These notes report only estimates from a machine-learned model of what the named methods would give, not calculations or measurements. Some random noise has been added.

The estimated hybrid DFT (HSE06) number for the binding energy for neutral pair from neutral constituents (energy cost of separating the pair) of a tin-on-aluminum substitution paired with a bismuth-on-oxygen substitution in alpha-Al2O3 is 4.29 eV.
With estimated hybrid DFT (HSE06), the binding energy E<sub>b</sub> (neutral defects, > 0 is attractive) for Sc on Sn's site next to Ta on Sn's site in rutile SnO2 (P42/mnm) is about 2.8 eV.
For the binding energy (positive if they attract) (between neutral defects) of a boron interstitial defect adjacent to a substitutional ruthenium dopant (B<sub>i</sub>–Ru<sub>Si</sub>) in Si-I, estimated hybrid DFT (HSE06) yields 2.6 eV.
With exchange and correlation described by estimated hybrid DFT (HSE06), the defect-pair binding energy (all species neutral, positive for attraction) for a single C atom replacing Mo in the first coordination shell of a single As atom replacing Mo in monolayer MoTe2 is 0.85 eV.
For the interfacial work of separation (both surfaces relaxed, impurity retained by the one that binds it more strongly) of Cu(001) on valentinite-type Sb2O3(100) with C at a dose of 9.8e14 cm^-2 trapped beneath the film (remark: this method failed a lab check: a work of adhesion's change between two substrates), estimated r2SCAN+rVV10 yields about 0.17 J/m^2.
If you need the relaxed work of separation (cost per unit area of detaching the film, with the impurity on the more favourable face) for the RuAl(110)-on-aluminium diboride-type YB2(10-11) interface carrying O at a dose of 3.2e14 cm^-2 (remark: not checked against measurements), estimated DFT (r2SCAN) gives about 1.93 J/m^2.
We report the estimated hybrid DFT (HSE06) pairing energy for neutral defects (energy released on pairing) for the (Bi_Si + Ag_i) complex in zinc-blende Si0.5Ge0.5 (ordered alloy phase) as -0.2 eV.
Applied to the Cu(001)/Al2O3(0001) (corundum type) interface with a sheet density of 8.5e14 N atoms per cm² (remark: not checked against measurements), estimated DFT (r2SCAN) gives the relaxed work of separation (cost per unit area of detaching the film, with the impurity on the more favourable face) as 0.21 J/m^2.
Estimated DFT (r2SCAN) relaxed separation work for a film of Ir(111) on B-type pentoxide-type Nb2O5(110) with F at a coverage of 0.42 ML at the interface (remark: not checked against measurements): 0.85 J/m^2.
For interstitial Al next to interstitial Sc in cubic Y2O3 (Ia-3), estimated hybrid DFT (HSE06) gives the binding energy Eb (positive = bound) for neutral pair from neutral constituents as 0.1 eV.
If estimated r2SCAN+rVV10 is used for Al-terminated 211 MAX-type Ta2AlC(0001) covered first with an amount of H equivalent to 0.90 ML and then with In(101) (remark: this method has passed no lab check, and failed one on pairs that react), the resulting impurity-modified work of separation is 1.1 J/m^2.
In the estimated r2SCAN+rVV10 description of the interface between Pb(111) and Ti-terminated 211 MAX-type Ti2AlC(0001) containing Ti at 1.29 monolayer coverage (remark: this method has passed no lab check, and failed one on pairs that react), the relaxed interfacial work of separation is 2.60 J/m^2.
Here the segregation energy (final minus initial energy as the dopant leaves the semiconductor interior for the best interface site) for ZrGe (FeB type) on Si(001) with interstitial Nb at the interface (remark: an idealized interface) is given by estimated DFT (r2SCAN) as -2.8 eV.
Q: What is the estimated hybrid DFT (HSE06) binding energy of the added interstitial for the defect in diamond-cubic Ge (Fd-3m) made by adding an extra Nb atom between lattice sites to a vacancy whose nearest neighbours include three Be (remark: all defects neutral)? A: 1.3 eV.
For a monovacancy with four N substituted in its first shell in α-Ge, the total association energy (energy released when the vacancy and all dopants come together, all species neutral) expected from estimated hybrid DFT (HSE06) is 7.46 eV.
System: the In(101)/β-YF3-type YF3(111) interface after the addition of Cl at an areal density of 7.6 nm^-2 (remark: not checked against measurements); functional: estimated DFT (r2SCAN); interfacial work of separation (both surfaces relaxed, impurity retained by the one that binds it more strongly): about 0.4 J/m^2.
